These calculated values have been blurred a little, so none is exact.

Within approximate HSE06, the binding energy (neutral defects, isolated defects minus complex) for a phosphorus substitutional on nitrogen adjacent to a germanium substitutional on gallium in gallium(III) nitride (GaN) comes to 0.23 eV.
For interstitial sodium adjacent to a substitutional zinc atom in elemental silicon (Si), we find the approximate HSE06 binding energy (Fermi level in the middle of the gap, isolated defects minus complex) to be about 0.90 eV.
Density functional theory with approximate HSE06 puts the migration barrier in the (0 0 1) plane for interstitial palladium diffusion in bulk 2H-molybdenum(IV) sulfide (charge state 0) at 0.35 eV.
[approximate r²SCAN] The E(d = 4.34 Å) − E(nearest pair) for q = +3 (lowest found) for an oxygen vacancy defect adjacent to a zirconium substitutional on indium in bixbyite indium sesquioxide is -0.43 eV.
Property: unrelaxed W_sep; system: amorphous ZrO2 with a Hf3Nb metal gate (remark: a learned potential made the glass); approximate r²SCAN value: 3.91 J/m^2.
If approximate r2SCAN+rVV10 with HSE06 band edges is used for F-43m InP(100) on Fmmm Rb2P3(111), the resulting conduction-band edge of InP above that of Rb2P3 is -0.29 eV.
According to approximate r2SCAN with HSE06 band edges, the Schottky barrier to the valence band for Co/SiGe(110) equals 0.16 eV.
Approximate r2SCAN (VASP, unrelaxed, k points: 2, spin: False) | Si-site B at the junction of amorphous Co0.50Si0.50 with Si (sample no. 1, layer 1, site no. 1, local environment: 3 Co, 2 Si) | energy of segregation from the bulk | about -0.36 eV
The predicted energy of segregation from the bulk for substitutional In on Si site 4 of plane 3, with 4 Si nearest neighbors, in sample 1 of an amorphous Ti0.62Si0.38 contact to Si, using approximate r2SCAN (VASP, relaxed, force limit: 0.01, spin orbit: False), is about -0.67 eV.
The change in electron Schottky barrier height for substitutional P on Si site 1 of plane 1, with 4 Si nearest neighbors, in sample 3 of an amorphous Ti0.33Si0.67 contact to Si, according to approximate HSE06 (VASP, unrelaxed), is -0.51 eV.
The approximate r2SCAN with HSE06 band edges number for the Schottky barrier to the valence band of TiSb/4H-SiC(0001) (remark: this method failed its lab check) is about 2.1 eV.
The approximate r²SCAN data give the energy at the top of the highest solute-atom jump for diffusion of the Zn_{Mg}-Vac_{Mg} complex in magnesia (MgO) (charge state -2) (remark: 1 of the search's elastic bands or relaxations gave no result, which could hide a lower path) as about 1.27 eV.
The ΔEm for 3D migration for interstitial iron diffusion in elemental silicon (Si) (charge state +1, unpaired electrons: 3) (remark: The lowest form's or the saddle's largest moves, in the smaller cell and then in HSE06, add up to over 0.8 Å, so HSE06's value is less sure), according to approximate HSE06, is 0.7 eV.
For a gallium substitutional on aluminum adjacent to a calcium substitutional on aluminum in aluminium nitride (AlN), the trap level Et − Ev (+/0) expected from approximate PBE0 is about 1.27 eV.
Q: What is the approximate HSE06 binding energy (Fermi level at the conduction band minimum, isolated defects minus complex) for As on C's site next to N on C's site in C (Fd-3m)? A: 2.2 eV.
The approximate LDA (VASP, on a learned potential's structure, mesh ang: 31.5) functional places the average segregation energy per defect for the Σ = 11 (113) boundary in rhodium with sulfur segregated to the large-volume substitutional site at about -0.86 eV.
Note that the approximate r²SCAN energy at the top of the highest solute-atom jump for diffusion of the Co_{Ni}-Vac_{Ni} complex in nickel (Ni) is about 1.4 eV.
